Surrogate-model predictions

diamond (carbon), platinum-tellurium pair (Pt_C–Te_C); ML-estimated hybrid DFT (HSE06) (remark: shallow levels aren't counted); (2-/1-) thermodynamic transition level above the valence band edge: 5.16 eV
c-boron nitride, vacancy-sodium pair (Va_N–Na_i); ML-estimated hybrid DFT (HSE06); binding energy for Fermi energy at mid-gap (isolated defects minus complex): 0.14 eV
diamond-cubic silicon in Fd-3m, #227, vacancy-mediated vanadium diffusion on the silicon sublattice, +1 charge state; estimated DFT (r2SCAN); migration barrier: 1.63 eV
ordered Hf0.5Zr0.5O2 in Pc, #7, yttrium-fluorine pair (Y_Hf–F_i), an ordered alloy; ML-estimated hybrid DFT (HSE06); binding energy for neutral pair from neutral constituents (isolated defects minus complex): 1 eV